Q: What does ML-r2SCAN give for Te3Se2O15 (R-3)?
A: The modulus of rigidity (G) is 52 GPa.

Task: estimate the ML-r2SCAN result for TiSr2Ir (P4/mmm).
Answer: modulus of rigidity (G) 17.2 GPa

Q: What does ML-r2SCAN give for Pd3TiO8 (Pm)?
A: The modulus of rigidity (G) is 51 GPa.

Q: What does ML-r2SCAN give for La2Gd2Ti3O12 (P21)?
A: The modulus of rigidity (G) is 82 GPa.

Task: estimate the ML-r2SCAN+rVV10 result for Na6MgO4 (P63mc).
Answer: modulus of rigidity (G) 31.8 GPa

Task: estimate the ML-r2SCAN result for Ba3ScN3 (Cmce).
Answer: modulus of rigidity (G) 18.7 GPa

Task: estimate the ML-r2SCAN result for Sc12NS13 (R-3).
Answer: modulus of rigidity (G) 65 GPa

Task: estimate the ML-r2SCAN result for Hf2RhGa2 (Pmmn).
Answer: modulus of rigidity (G) 64 GPa